* CaY<sub>2</sub>Th<sub>2</sub>Se<sub>8</sub> in R-3m, at 300 K: ML-r2SCAN+rVV10 volumetric heat capacity at constant volume 1.32 MJ/(m³ K)
* PoTeSe in P-3m1: ML-r2SCAN Young's modulus 38.3 GPa
* EuNi<sub>2</sub>As<sub>2</sub> in P-3m1: ML-r2SCAN volume-specific absorption cross-section σ<sub>abs</sub>/V of a small sphere in H₂O (700–1350 nm) 8.09 μm²/μm³
* C49 HfGe<sub>2</sub>(010)/rhombohedral Ni<sub>3</sub>Se<sub>2</sub>(01-12) junction: ML-r2SCAN+rVV10 work function difference (HfGe<sub>2</sub> minus Ni<sub>3</sub>Se<sub>2</sub>) -1.02 eV
* Sr<sub>2</sub>Mn<sub>2</sub>Al<sub>4</sub>ZnPt<sub>4</sub> in R3m: ML-r2SCAN electronic density of states at the Fermi level N(E<sub>F</sub>) 0.418 per eV per atom
* La(HCO<sub>2</sub>)<sub>3</sub> (lanthanum(III) formate) in R3m: ML-r2SCAN+SOC spin-splitting energy ΔE (VB) 0.07 meV
* Hf<sub>2</sub>SiO<sub>6</sub> in P-1: ML-HSE06 below-bandgap Fresnel reflectance 0.099
* Ti<sub>7</sub>Nb<sub>3</sub>Cr<sub>3</sub>Si<sub>2</sub>N<sub>11</sub> in R-3m: ML-r2SCAN Young's modulus 404 GPa
* V<sub>3</sub>SnRh<sub>6</sub>W<sub>2</sub> in P4<sub>3</sub>32: ML-r2SCAN upper limit of the phonon spectrum 281 cm-1
* Nb<sub>4</sub>Ir<sub>5</sub>Mo in P4/mmm: ML-r2SCAN (ρλ)_max (worst transport axis) 9.0 ×10⁻¹⁶ Ω m²
* ScRuSZn in Pmmm: ML-r2SCAN ρλ 13.7 ×10⁻¹⁶ Ω m²
* YMnRhO<sub>5</sub> in Pbam: ML-r2SCAN+U energy change from FM to the most stable non-FM ordering -3 meV per magnetic atom